These calculated values have been blurred a little, so none is exact

compound; symmetry; system; functional; remark; result
o-HfO2; Pca21; first-neighbour pair formed by the F_O substitutional defect and Mg on the Hf sublattice; approximate HSE06; -; defect-pair binding energy for F_O(+1) + Mg_Hf(-2) → F_O–Mg_Hf(-1) 0.51 eV
wurtzite GaN; -; first-neighbour pair formed by P occupying one N site and the Ca_Ga substitutional defect; approximate HSE06; Ca_Ga–P_N can rearrange into a lower defect; energy lowering upon pairing, Ca_Ga(-1) + P_N(0) → Ca_Ga–P_N(-1) -0.52 eV
4H-SiC; -; Ge on Si's site next to Ge on Si's site; approximate HSE06; -; charge-neutral pair binding energy -0.03 eV